Estimated by a model fitted to DFT

Task: estimate the ML-HSE06 hybrid DFT result for a Mo–W defect pair (Mo_In–W_In) in cubic In2O3.
Answer: binding energy Eb for Mo_In²⁺ + W_In³⁺ → (Mo_In-W_In)⁵⁺ (energy cost of separating the pair) -1.87 eV

Q: What does ML-HSE06 hybrid DFT give for a Li–Sn defect pair (Li_Al–Sn_Al) in alpha-Al2O3 (R-3c)?
A: The binding energy Eb for EF = Ev + Eg/2 (energy cost of separating the pair) is 1.2 eV.

Q: What does ML-estimated HSE06 hybrid DFT give for a Zn–F defect pair (Zn_Ga–F_i) in beta-Ga2O3 (C2/m)?
A: The binding energy Eb for Zn_Ga¹⁺ + F_i⁰ → (Zn_Ga-F_i)¹⁺ (energy cost of separating the pair) is 0.51 eV.

Q: What does ML-predicted HSE06 hybrid DFT give for Se on Si's site next to interstitial Na in diamond cubic Si (Fd-3m)?
A: The binding energy Eb for p-type limit, EF = Ev (energy cost of separating the pair) is -0.75 eV.

Task: estimate the ML-predicted HSE06 hybrid DFT result for a Fe–Na defect pair (Fe_Hf–Na_i) in monoclinic HfO2 (P21/c).
Answer: binding energy Eb for Fe_Hf¹⁻ + Na_i¹⁺ → (Fe_Hf-Na_i)⁰ (energy cost of separating the pair) 0.71 eV

Q: What does ML-estimated HSE06 hybrid DFT give for a Li–Na defect pair (Li_Ga–Na_Ga) in zinc blende GaAs?
A: The binding energy Eb for Li_Ga¹⁻ + Na_Ga¹⁻ → (Li_Ga-Na_Ga)²⁻ (energy cost of separating the pair) is 0.36 eV.

Task: estimate the ML-estimated HSE06 hybrid DFT result for Mn on Ga's site next to Mn on Ga's site in wurtzite GaN (P63mc).
Answer: binding energy Eb for Mn_Ga¹⁻ + Mn_Ga⁰ → (Mn_Ga-Mn_Ga)¹⁻ (energy cost of separating the pair) 0.46 eV

Task: estimate the ML-predicted HSE06 hybrid DFT result for Cl on C's site next to N on C's site in 4H-SiC (P63mc).
Answer: binding energy Eb for neutral defects (energy cost of separating the pair) 1.12 eV

Task: estimate the surrogate HSE06 hybrid DFT result for an In–Mg defect pair (In_Zn–Mg_Zn) in wurtzite ZnO (P63mc).
Answer: binding energy Eb for neutral defects (energy cost of separating the pair) -0.01 eV

Q: What does surrogate HSE06 hybrid DFT give for Sn on Al's site next to interstitial Na in wurtzite AlN (P63mc)?
A: The binding energy Eb for Sn_Al¹⁻ + Na_i¹⁺ → (Sn_Al-Na_i)⁰ (energy cost of separating the pair) is 1.03 eV.

Q: What does surrogate HSE06 hybrid DFT give for a Ge–Ta defect pair (Ge_Zr–Ta_Hf) in ordered Hf0.5Zr0.5O2 (Pc) (alloy in an ordered configuration)?
A: The binding energy Eb for Ge_Zr²⁻ + Ta_Hf⁰ → (Ge_Zr-Ta_Hf)²⁻ (energy cost of separating the pair) is 0.21 eV.

Task: estimate the estimated HSE06 hybrid DFT result for a Ge–Sn defect pair (Ge_Zr–Sn_Zr) in baddeleyite (ZrO2).
Answer: binding energy Eb for EF = Ev + Eg/2 (energy cost of separating the pair) 0.22 eV

Task: estimate the surrogate HSE06 hybrid DFT result for a F–Be defect pair (F_O–Be_i) in α-quartz SiO2.
Answer: binding energy Eb for F_O¹⁺ + Be_i²⁺ → (F_O-Be_i)³⁺ (energy cost of separating the pair) -1.64 eV